Predictions of a model fitted to DFT (not calculations)

## Y3CoSi5 (space group #8)
ML-r2SCAN, quasi-harmonic to first order results
r²SCAN orientation-averaged coefficient of linear thermal expansion at 300 K: 10 ppm/°C

## amorphous Al42Cu39Zn19 oxide
ML-r2SCAN+rVV10 results
remark: a learned potential made the glass
Young's modulus E: 104 GPa

## Mg2InGe2 (space group #12)
ML-r2SCAN results
predicted band gap: 0.0 eV

## MnFe4Co6Si(012) surface (space group #71)
ML-r2SCAN results
surface energy per unit area: 2.8 J m-2

## C8H6Au2LiN2O5 (space group P-1)
ML-r2SCAN+rVV10 results
predicted band gap: 2.4 eV

## Bi2HgS4 (space group #227), neutral S vacancy, in the sulfur-rich limit
ML-r2SCAN+rVV10 results
formation enthalpy: 1.3 eV

## amorphous S82Si12Ga6
an ML model of a learned potential results
density: 2.0 g cm⁻³

## gold(110)/YCuS2(101), fit 4
ML-r2SCAN+rVV10 results
remark: this method failed a lab check
ideal work of separation: 1.2 J m-2